Estimated by a model fitted to DFT

- P4_2/mnm Ti2N(111)/I4/m CsAgO(110) interface: ML-predicted r2SCAN+rVV10 (remark: this method failed a lab check: work of separation) separation work 2.57 J/m2
- P-6m2 WC(10-10)/Cmc2_1 Si2N2O(110) interface: ML-predicted r2SCAN+rVV10 (remark: this method failed a lab check: work of separation) separation work 1.81 J/m2
- Cmce Ga(111) on Pm-3m NdZn(110): ML-predicted r2SCAN+rVV10 separation work 2.18 J/m2
- R-3m LiPb(11-20)/I4/mmm Ba2SnO4(001) interface: ML-predicted r2SCAN+rVV10 (remark: this method failed a lab check: work of separation) separation work 0.75 J/m2
- P6/mmm YB2(11-20)/P-6m2 TaN(10-10) interface: ML-predicted r2SCAN+rVV10 separation work 2.15 J/m2
- Pnma Cr3C(011) on I41/a CaWO4(001): ML-predicted r2SCAN+rVV10 (remark: this method failed a lab check: work of separation) separation work 1.89 J/m2
- I4_1md NbP(103)/I4/mmm BaO2(001) interface: ML-predicted r2SCAN+rVV10 (remark: this method failed a lab check: work of separation) separation work 0.66 J/m2
- I4/mmm Na2HgO2(001)/Pnma Ba3GeO(010) interface: ML-predicted r2SCAN+rVV10 separation work 0.66 J/m2
- P-3m1 CaCd2As2(0001)/P-3m1 HfSe2(0001) interface: ML-predicted r2SCAN+rVV10 separation work 0.45 J/m2
- C2/m AlNbO4(001)/C2/m Ga2O3(100) interface: ML-predicted r2SCAN+rVV10 separation work 0.89 J/m2
- P6_3/mcm Sc5Ge3(10-10)/Pnma LaInO3(100) interface: ML-predicted r2SCAN+rVV10 (remark: this method failed a lab check: work of separation) separation work 3.31 J/m2
- Fm-3m Ag(111)/Fm-3m Co2MnAl(100) interface: ML-predicted r2SCAN+rVV10 separation work 2.77 J/m2
- P6_3/mmc Co(10-10)/Fm-3m SrO(100) interface: ML-predicted r2SCAN+rVV10 (remark: this method failed a lab check: work of separation) separation work 0.85 J/m2
- P-31m CdAs2O6(10-10)/P4_2/nmc ZrO2(001) interface: ML-predicted r2SCAN+rVV10 separation work 2.49 J/m2
- Cmcm CrB(010)/Pbcn Rh2O3(001) interface: ML-predicted r2SCAN+rVV10 (remark: this method failed a lab check: work of separation) separation work 4.3 J/m2
- I4/mcm Mo5Si3(110) on Cmcm TiSi2(010): ML-predicted r2SCAN+rVV10 separation work 4.03 J/m2